A fitted model's guesses for known or invented materials.

ML-r2SCAN predicts that rhombohedral Rb2Zn(SeO3)2 in R-3m has a mh* of 7.8 m₀.

ML-r²SCAN+U gives triclinic AgNi(SO4)F in P-1 a mh* of 7.6 m₀.

ML-r²SCAN+U gives AlF3 in R-3c a mh* of 5.9 m₀.

ML-r2SCAN gives monoclinic RbMg9Bi2C4O21 in C2 a mh* of 11.4 m₀.